{"compound": "beryllium oxide BeO", "space_group": "I4/mcm", "system": "pair of Be_O and O_Be antisite defects, charge: 0", "method": "ML-r2SCAN", "site-exchange energy for two neighboring atoms [eV]": 12.0}
{"compound": "La6Ir3Pt intermetallic", "space_group": "P21/m", "system": "pair of Pt_La and La_Pt antisite defects, charge: 0", "method": "ML-r2SCAN", "site-exchange energy for two neighboring atoms [eV]": 3.5}
{"compound": "Ba2La4Sn6Pt3 intermetallic", "space_group": "P212121", "system": "pair of Pt_Sn and Sn_Pt antisite defects, charge: 0", "method": "ML-r2SCAN", "site-exchange energy for two neighboring atoms [eV]": 1.3}
{"compound": "Si16Te9Se9", "space_group": "Imm2", "system": "pair of Si_Te and Te_Si antisite defects, charge: 0", "method": "ML-r²SCAN+rVV10", "site-exchange energy for two neighboring atoms [eV]": 1.3}
{"compound": "ZrFe4Bi2 intermetallic", "space_group": "P42/mnm", "system": "pair of Fe_Zr and Zr_Fe antisite defects, charge: 0", "method": "ML-r2SCAN", "site-exchange energy for two neighboring atoms [eV]": 1.8}
{"compound": "CaLa2Te4", "space_group": "I-42d", "system": "Te and Ca on each other's sites, charge: 0", "method": "ML-r²SCAN+rVV10", "site-exchange energy for two neighboring atoms [eV]": 4.1}
{"compound": "osmium arsenide Os2As", "space_group": "P4/nmm", "system": "pair of As_Os and Os_As antisite defects, charge: 0", "method": "ML-r2SCAN", "site-exchange energy for two neighboring atoms [eV]": 2.8}
{"compound": "Y3PbIn5 intermetallic", "space_group": "P-62m", "system": "pair of In_Pb and Pb_In antisite defects, charge: 0", "method": "ML-r2SCAN", "site-exchange energy for two neighboring atoms [eV]": 0.2}
{"compound": "hafnium telluride HfTe2", "space_group": "P63/mmc", "system": "pair of Te_Hf and Hf_Te antisite defects, charge: 0", "method": "ML-r²SCAN+rVV10", "site-exchange energy for two neighboring atoms [eV]": 5.9}
{"compound": "NiSn2", "space_group": "Fm-3m", "system": "Ni and Sn on each other's sites, charge: 0", "method": "ML-r2SCAN", "site-exchange energy for two neighboring atoms [eV]": 2.4}
{"compound": "magnesium tantalum niobium carbide Mg9Ta4Nb3C16", "space_group": "Pm", "system": "pair of Nb_C and C_Nb antisite defects, charge: 0", "method": "ML-r2SCAN", "site-exchange energy for two neighboring atoms [eV]": 5.7}
{"compound": "AlMgYPNO5", "space_group": "P1", "system": "pair of Al_Mg and Mg_Al antisite defects, charge: 0", "method": "ML-r2SCAN", "site-exchange energy for two neighboring atoms [eV]": 1.0}
{"compound": "Y3La7Ru", "space_group": "P63/mmc", "system": "La and Y on each other's sites, charge: 0", "method": "ML-r2SCAN", "site-exchange energy for two neighboring atoms [eV]": 0.0}
{"compound": "NiPd3 intermetallic", "space_group": "I4/mmm", "system": "pair of Ni_Pd and Pd_Ni antisite defects, charge: 0", "method": "ML-r2SCAN", "site-exchange energy for two neighboring atoms [eV]": 0.1}
{"compound": "Ta3Cr2Ru", "space_group": "P4/mmm", "system": "Cr and Ru on each other's sites, charge: 0", "method": "ML-r2SCAN", "site-exchange energy for two neighboring atoms [eV]": -0.1}
{"compound": "MgNi2RuC", "space_group": "P4/mmm", "system": "Ru and Ni on each other's sites, charge: 0", "method": "ML-r2SCAN", "site-exchange energy for two neighboring atoms [eV]": 0.8}